Q: What does ML-r²SCAN with HSE06 band edges give for V_Sc in TaScS4 in No. 10 (remark: further charges may be stable)?
A: The transition level above valence band (0/-1) is 0.20 eV.

Q: What does ML-hybrid DFT (HSE06) give for N_i in Hf2N2O in No. 164 (remark: further charges may be stable)?
A: The transition level above valence band (0/-1) is 0.91 eV.

Q: What does ML-hybrid DFT (HSE06) give for interstitial O in AgAu3O2(PO4)2 in P1 (remark: further charges may be stable)?
A: The transition level above valence band (0/-1) is 1.30 eV.

Q: What does ML-hybrid DFT (HSE06) give for Co on Si's site in Ag2ZnSiS4 in I-4 (remark: further charges may be stable)?
A: The transition level above valence band (0/-1) is 0.54 eV.

Task: estimate the ML-r²SCAN with HSE06 band edges result for Sn_In in chalcopyrite-ordered Ga0.5In0.5As (remark: further charges may be stable).
Answer: transition level above valence band (0/-1) 1.24 eV

Q: What does ML-r²SCAN+rVV10 with HSE06 band edges give for N_Se in Al2B6TeSe3S8 in No. 1 (remark: further charges may be stable)?
A: The transition level above valence band (0/-1) is 0.45 eV.

Task: estimate the ML-r²SCAN with HSE06 band edges result for F_S in Al2Ag2TeS3 in No. 5 (remark: further charges may be stable).
Answer: transition level above valence band (0/-1) 1.92 eV

Q: What does ML-hybrid DFT (HSE06) give for Ag_In in chalcopyrite silver indium ditelluride (remark: further charges may be stable)?
A: The transition level above valence band (0/-1) is 0.08 eV.

Q: What does ML-r²SCAN with HSE06 band edges give for Mn_Ga in Ga2S3 (digallium trisulfide) in No. 9 (remark: further charges may be stable)?
A: The transition level above valence band (0/-1) is 0.93 eV.

Task: estimate the ML-r²SCAN+rVV10 with HSE06 band edges result for V_S in Pd8Sn3ThS24 in No. 2 (remark: further charges may be stable).
Answer: transition level above valence band (0/-1) 0.99 eV

Task: estimate the ML-r²SCAN with HSE06 band edges result for V_O in GaYLuSbO7 in No. 91 (remark: further charges may be stable).
Answer: transition level above valence band (0/-1) 4.55 eV

Task: estimate the ML-r²SCAN with HSE06 band edges result for V_Cu in CuSiPSe in No. 160 (remark: further charges may be stable).
Answer: transition level above valence band (0/-1) 0.06 eV

Task: estimate the ML-r²SCAN+rVV10 with HSE06 band edges result for V_Se in Bi2Se3 (dibismuth triselenide) in No. 167 (remark: further charges may be stable).
Answer: transition level above valence band (0/-1) 0.91 eV

Q: What does ML-r²SCAN with HSE06 band edges give for Mg_Lu in LuTaO4 (lutetium orthotantalate) in No. 15 (remark: further charges may be stable)?
A: The transition level above valence band (0/-1) is 0.86 eV.

Task: estimate the ML-r²SCAN+rVV10 with HSE06 band edges result for O_Se in Pb4Se9 in No. 29 (remark: further charges may be stable).
Answer: transition level above valence band (0/-1) 0.71 eV

Q: What does ML-r²SCAN with HSE06 band edges give for V_S in CdAg2SiO2S2 in No. 5 (remark: further charges may be stable)?
A: The transition level above valence band (0/-1) is 1.76 eV.